Values estimated by a neural network for possibly hypothetical materials (not calculations)

We ran ML-r²SCAN on a (0001) slab of Ta₅Hf₃ (P-31m, No. 162) and found that its electron work function is 3.62 eV.
We ran ML-r²SCAN on a (110) slab of Sr₃Sn₅ (Cmcm, No. 63) and found that its electron work function is 3.27 eV.
When the (100) surface of PbScS (P4/nmm) is calculated with ML-r2SCAN+rVV10, the electron work function is 3.83 eV.
We ran ML-r²SCAN on a (112) slab of Mg₄Zn₂As (P4/mmm, No. 123) and found that its electron work function is 3.64 eV.